(103)-oriented SrSc3Au2 surface in P-1, no. 2 by ML-r²SCAN => electron work function 3.05 eV
(10-11)-oriented Hf5Al11Ga3Co2 surface in P-3m1, no. 164 by ML-r²SCAN => electron work function 4.21 eV